ML estimates (not calculations).

Crystal & Symmetry & Case & Functional & Remark & Result \\
\hline
Ba$_{7}$ZrB$_{6}$O$_{18}$ & R$\bar{3}$ & K on the Ba site ($\mathrm{K_{Ba}}$), in the growth that favours it most & ML-r²SCAN with HSE06 band edges & further charges may be stable & defect formation energy with E$_{F}$ halfway between the VBM and CBM -0.5 eV \\
Li2PdO2 & Immm & interstitial H & ML-r²SCAN with HSE06 band edges & further charges may be stable & (1+/0) charge transition level above the VBM 2.0 eV \\
Ta$_{2}$Hf$_{2}$Al$_{2}$N$_{3}$ & P$\bar{3}$m1 & - & ML-r2SCAN meta-GGA & - & bulk elastic modulus 202 GPa \\
LuB$_{2}$/6H-SiC(000$\bar{1}$) interface & - & - & ML-r2SCAN meta-GGA & - & interfacial energy 1.2 J/m² \\
BaMnZnP2 & P21/m & (11-1) surface & ML-r2SCAN meta-GGA & - & VBM depth below vacuum 3.5 eV \\
KInI4 & Pnna & - & ML-HSE06 hybrid DFT & - & ΔE$_{f}$ -1.0 eV/atom \\
a-MgO–WO$_{3}$ (62 mol% MgO, 38 mol% WO$_{3}$) & - & - & ML-r²SCAN+rVV10 & a learned potential made the glass & formation energy E$_{f}$ -2.6 eV/atom \\
Ni$_{6}$InAl$_{26}$NbTi$_{6}$ & R3m & - & ML-r2SCAN meta-GGA & - & estimated electronic band gap 0.0 eV \\